- HfScON glass (26.8 at.% Hf, 16.4 at.% Sc, 14.2 at.% O and 42.6 at.% N): ML-r2SCAN+rVV10 (remark: a learned potential made the glass) tensile modulus 161 GPa
- Ba2MgTeO6 (Fm-3m), interstitial O: ML-r2SCAN with HSE06 band edges (remark: further charges may be stable) acceptor level (-/0) above E$_{v}$ 3.1 eV
- Nb$_{16}$CrBa$_{7}$O$_{48}$ (Pm, #6), at 300 K: ML-r2SCAN+rVV10 lattice contribution to thermal conductivity in the isotopically pure limit 1.9 W m⁻¹ K⁻¹
- tantalum lanthanum titanium oxide glass (Ta$_{0.43}$La$_{0.38}$Ti$_{0.19}$O$_{2.025}$): ML-r2SCAN+rVV10 (remark: a learned potential made the glass) density 6.7 g/cm³
- YVO$_{4}$(100) (I4$_{1}$/amd) with a MoO$_{2}$(001) (P4$_{2}$/mnm) overlayer: ML-r2SCAN+rVV10 (remark: this method failed a lab check) work per unit area to separate the interface into two free surfaces 1.3 J m-2
- amorphous Te70Bi22Zr5Hf3 oxide: ML-DFT-r2SCAN (remark: a learned potential made the glass) dielectric constant κ (static) 23
- (211) AlAu$_{2}$Sc$_{2}$ surface (P4/mbm, #127): ML-DFT-r2SCAN workfunction 3.8 eV
- a-Al$_{2}$O$_{3}$ covered by crystalline Nb$_{3}$Re, with 7 O/nm² at the interface: ML-DFT-r2SCAN (remark: a learned potential made the glass; this method failed a lab check) effective work function 4.5 eV
- Cu2CdSiS4 (Pmn21), N on S's site, in the growth that favours it most: ML-r2SCAN with HSE06 band edges (remark: further charges may be stable) formation energy with the Fermi level at midgap 2.1 eV
- ZrMgPd (Amm2): ML-DFT-r2SCAN formation energy -0.5 eV atom⁻¹
- LiZnP(110) (F$\bar{4}$3m)/PbBrF(001) (P4/nmm) interface: ML-r2SCAN+rVV10 with HSE06 band edges valence-band offset (LiZnP minus PbBrF) 3.0 eV
- monoclinic Ga₆CuAs₂PbN₂O₁₃ (P2₁/c), (102̄) surface: ML-DFT-r2SCAN ionization potential 5.7 eV
- SnAlCa (Pnma, #62): ML-r2SCAN, quasi-harmonic to first order average linear CTE at 300 K (r2SCAN) 17 10⁻⁶/K
- Al$_{2}$CuLiS$_{4}$ (P2$_{1}$, #4): ML-DFT-HSE06 ε$_{∞}$ 4.6
- Cd7Zn2(OH)Se2S6F (P21/m): ML-DFT-r2SCAN r2SCAN-calculated ε$_{inf}$ 5.3
- (001) Cu$_{3}$Zr$_{2}$ surface (I4/mmm, #139): ML-DFT-r2SCAN specific surface energy 1.9 J m-2
- ZnHg$_{2}$Te$_{3}$ (Cc, #9): ML-r2SCANh (remark: without LO-TO splitting) highest-frequency Γ mode without LO–TO splitting 172 1/cm
- Sc(0001)/Pb-terminated PbTiO$_{3}$(100) (tetragonal perovskite structure) interface: ML-r2SCAN+rVV10 with HSE06 band edges barrier height Φ$_{Bn}$ 0.5 eV
- CoAl2Se4 (Pna21): ML-r2SCAN+rVV10 bulk modulus B 43 GPa
- Te-Se-Ge glass (42 at.% Se and 10 at.% Ge, balance Te): ML-DFT-r2SCAN (remark: a learned potential made the glass) dielectric constant κ (static) 21
- NaMgH3 (P-1): ML-DFT-r2SCAN low-frequency dielectric constant 9
- Mg$_{2}$As$_{2}$O$_{7}$ (magnesium pyroarsenate) (C2, #5): ML-DFT-r2SCAN CBM effective mass 0.4 m_e
- S-As glass (42 at.% As, balance S): an ML model of a learned potential density 3.0 g/cm³
- Mg$_{0.75}$Cd$_{0.25}$Se/MgSe interface, pseudomorphic on GaSb(110): ML-HSE06 + spin-orbit coupling (remark: this method failed a lab check) conduction-band offset (MgSe minus Cd$_{0.25}$Mg$_{0.75}$Se) 0.4 eV